Compound & Symmetry & Case & Method & Remark & Result \\
\hline
bilayer SbOI & - & - & ML-r²SCAN+rVV10 & this method failed a lab check & work of separation 0.26 J/m² \\
NbC(100)–ML InSe interface & - & - & ML-r²SCAN+rVV10 with HSE06 band edges & this method failed a lab check & electron barrier 0.0 eV \\
Al–Hf–Ta–O glass (27.3 at.% Al, 7.1 at.% Hf, 3 at.% Ta and 62.6 at.% O) & - & - & ML-r²SCAN with HSE06's shift & a learned potential made the glass; this method failed a lab check & predicted Tauc gap 5.3 eV \\
amorphous SiO2/HfO2 with a mixed-oxide dipole layer (50% Ac, 50% Ca) & - & - & ML-r2SCAN & a learned potential made the glass; this method failed a lab check; the HfO2 is largely crystalline & threshold shift -0.77 V \\
Na5Al(PO4)2F2 & P-3 & - & ML-r2SCAN & - & mean electron mass 0.5 electron masses \\
V4Ru5Zn(0001) & R-3m & - & ML-r2SCAN & - & surface energy 2.5 J/m² \\
cubic NaCl(110)/orthorhombic K2PtS2(011) & - & - & ML-r²SCAN+rVV10 with HSE06 band edges & - & valence offset (film less substrate) -3.4 eV \\
C5H6Cl2OTe & P2_1/c & - & ML-r²SCAN+rVV10 & - & predicted band gap 2.7 eV \\
HfGe on top of 6H-SiC(0001) & - & - & ML-r2SCAN & - & interface energy 1.9 J/m² \\
SrMg(HTaO4)2 & P2_1/c & - & ML-r2SCAN & without LO-TO splitting & top optical phonon 3507 cm⁻¹ \\
amorphous HfSiO4 with a Ta3In overlayer, with 7 O/nm² at the interface & - & - & ML-r2SCAN & a learned potential made the glass; this method failed a lab check & effective work function 4.5 eV \\
HfSc2Zn3Ni2Au & C2 & - & ML-r2SCAN & - & plasma frequency 3.4 eV \\
Eu3Co2B6Pd14Rh9 & R-3m & single Rh ↔ B site swap, charge: 0 & ML-r2SCAN & - & energy to exchange two nearby atoms 1.4 eV \\
Y2Ti6In2H8N(111) & Fmm2 & - & ML-r2SCAN & - & adsorption energy of H by r2SCAN -0.9 eV \\
Ca–Mg–B–O glass (17.8 at.% Ca, 15.9 at.% Mg, 13.1 at.% B and 53.3 at.% O) & - & - & ML-r²SCAN+rVV10 & a learned potential made the glass & Young's modulus 80 GPa \\
HCa3SbO6 & R-3c & - & ML-r2SCAN & - & static permittivity 13 \\